Estimated by a model fitted to DFT

Within ML-predicted r2SCAN+rVV10, a Fd-3m LaRu2(111)/P63mc BeO(0001)A stack (remark: this method failed a lab check: work of separation) is found to have an ideal work of separation of 2.19 J/m². a P63/mmc Mg(10-11)/Cmcm TiSi2(010) stack was studied in ML-predicted r2SCAN+rVV10, where its ideal work of separation equals 1.97 J/m². Within ML-predicted r2SCAN+rVV10, a P6422 TaSi2(10-11)/Pm-3m ScPt(111) stack is found to have an ideal work of separation of 3.42 J/m². Within ML-predicted r2SCAN+rVV10, a Pnma HfSi(110)/Fd-3m Ge(100) stack (remark: this method failed a lab check: work of separation) is found to have an ideal work of separation of 1.81 J/m². P42/mnm IrO2(101) on P63/mmc Nb2GaC(0001) was studied in ML-predicted r2SCAN+rVV10, where its ideal work of separation equals 5.74 J/m². Within ML-predicted r2SCAN+rVV10, a Fm-3m Au(111)/Pnma SrCaGe(100) stack (remark: this method failed a lab check: work of separation) is found to have an ideal work of separation of 1.75 J/m². Within ML-predicted r2SCAN+rVV10, a P-6m2 WC(10-10)/Pmmn Cu3Sn(100) stack is found to have an ideal work of separation of 2.74 J/m². Within ML-predicted r2SCAN+rVV10, a Cmcm SrSn(001)/Fm-3m Pd(111) stack is found to have an ideal work of separation of 2.59 J/m². Within ML-predicted r2SCAN+rVV10, Pt(111) in contact with C40-structured TaSi2(10−11) (remark: this method has passed no lab check, and failed one on pairs that react) is found to have an ideal work of separation of 4.39 J/m². an I4/mcm Cr5B3(112)/I41/amd Mo2N(100) stack was studied in ML-predicted r2SCAN+rVV10, where its ideal work of separation equals 4.39 J/m². Within ML-predicted r2SCAN+rVV10, a Fm-3m CoSi2(110)/P-3m1 Ni2In3(0001) stack is found to have an ideal work of separation of 2.25 J/m². Within ML-predicted r2SCAN+rVV10, Fd-3m SrPd2(100) on I-42m Cu2HgGeS4(001) (remark: this method failed a lab check: work of separation) is found to have an ideal work of separation of 1.93 J/m². Within ML-predicted r2SCAN+rVV10, a F-43m NbFeSb(110)/C2/m ZnV2O6(001) stack is found to have an ideal work of separation of 1.39 J/m². Within ML-predicted r2SCAN+rVV10, a P6/mmm MgB2(10-11)/Pna21 BeSiN2(100) stack (remark: this method failed a lab check: work of separation) is found to have an ideal work of separation of 2.48 J/m². I41/a CaZnF4(112) on I-42d CuPN2(110) was studied in ML-predicted r2SCAN+rVV10, where its ideal work of separation equals 1.11 J/m². an I4/mcm TiSb2(101)/Pm-3m TmIn3(110) stack was studied in ML-predicted r2SCAN+rVV10, where its ideal work of separation equals 1.74 J/m².